Estimates, from a fitted model

Table. ML-estimated shear modulus [GPa].
Al0.8O0.8Co5.52W0.88 is 92
TiP1.4775N0.4925 is 108
Ca0.05Hf0.95N0.967 is 170
Na3GaBr6 is 6.8
Ti(WO4)2 (C2/c) is 36.7
K0.7Ag0.3CuF3 is 22.7
Hf0.0119Cu3NO0.3841 (Pm-3m) is 28.4
Al0.95Ga0.05Au4 is 22.0